In place of calculations or measurements, all entries below give a machine-learned model's estimate of what the named method would yield. Some random noise has been added.

The value we adopt for the ML-r²SCAN+rVV10 relaxed adhesion energy (work per area to split the interface, minimized over which surface keeps the impurity) of the Ba (110)/Zr-terminated ZrB2 (0001) stack with O at 8.7 atoms per nm² between the layers (remark: this method has passed no lab check, and failed one on pairs that react) is 1.6 J/m².
Our ML-r²SCAN estimate of the work of separation (relaxed, with the impurity staying on whichever surface gives the lower energy) for Au (001) deposited over N at 3.1 atoms per nm² on ReB2 (10-10) (remark: not checked against measurements) is 2.20 J/m².
The ML-r²SCAN+rVV10 functional places the interfacial work of separation (both surfaces relaxed, impurity retained by the one that binds it more strongly) for Tl (0001) on Pd2Si (0001) with C at a coverage of 1.31 ML trapped beneath the film (remark: this method has passed no lab check, and failed one on pairs that react) at about 0.9 J/m².
The ML-r²SCAN data give the work of separation (relaxed separated slabs minus the joined interface, per unit area, with the impurity on its preferred side) for CaF2 (111) covered first with Mn at a dose of 3.9e14 cm^-2 and then with Co (0001) (remark: not checked against measurements) as 0.9 J/m².
Applied to Pt (111) bonded to CeO2 (111) with 1.0e15 atoms/cm² of S in between (remark: not checked against measurements), ML-r²SCAN gives the work of separation (relaxed, with the impurity staying on whichever surface gives the lower energy) as 0.2 J/m².
For the interface between Ag (111) and B-terminated VB2 (0001) containing H at a dose of 7.4e14 cm^-2 (remark: this method has passed no lab check, and failed one on pairs that react), we find the ML-r²SCAN+rVV10 relaxed film-substrate work of separation to be about 1.12 J/m².
Within the ML-r²SCAN approximation, the relaxed adhesion energy (work per area to split the interface, minimized over which surface keeps the impurity) for an overlayer of TiAl (101) on Ta2C (01-12) with 3.5 B atoms per square nanometre at the buried interface (remark: not checked against measurements) takes the value about 3.64 J/m².
Modelling RuAl (110) in contact with B-terminated ZrB2 (0001) across an interface containing 1.2e15 atoms/cm² of S (remark: not checked against measurements) with ML-r²SCAN, one finds that the interfacial work of separation (both surfaces relaxed, impurity retained by the one that binds it more strongly) is 0.35 J/m².
For the CuAu (101)/YB6 (111) stack with 7.8e14 B atoms per square centimetre between the layers (remark: this method has passed no lab check, and failed one on pairs that react), the ML-r²SCAN+rVV10 interfacial work of separation is 2.3 J/m².
The predicted relaxed separation work for the Cu (001)/Sb2O3 (100) stack with C at 6.0 atoms per nm² between the layers (remark: this method failed a lab check: a work of adhesion's change between two substrates), using ML-r²SCAN+rVV10, is 0.38 J/m².
As for the CuAu (101)/4H-type SiC (11-20) interface after the addition of N at a coverage of 1/2 ML (remark: this method failed its lab check), the relaxed work of separation (impurity left on the energetically preferred surface) with ML-r²SCAN+rVV10 comes out at 1.4 J/m².
For Rh (001) in contact with polar orthorhombic hafnia-type HfO2 (100) across an interface containing an amount of H equivalent to 0.54 ML (remark: this method failed a lab check: a work of adhesion's change between two substrates), the interfacial work of separation (both surfaces relaxed, impurity retained by the one that binds it more strongly) at the ML-r²SCAN+rVV10 level of theory is 1.4 J/m².
Density functional theory with ML-r²SCAN+rVV10 puts the relaxed work of separation (cost per unit area of detaching the film, with the impurity on the more favourable face) for the interface between NiAl (110) and Li2O (110) containing 1.1e15 Cl atoms per square centimetre (remark: this method failed a lab check: a work of adhesion's change between two substrates) at about 0.48 J/m².
For the Rh (111)-on-CoSi (001) interface carrying P at a dose of 6.3e14 cm^-2 (remark: not checked against measurements), the ML-r²SCAN relaxed interfacial work of separation is 1.92 J/m².
